# Properties predicted by machine learning for possibly hypothetical materials

tetragonal LaOF (102) in #129, from the bulk band edges / ML-HSE06 hybrid DFT / IP 6.60 eV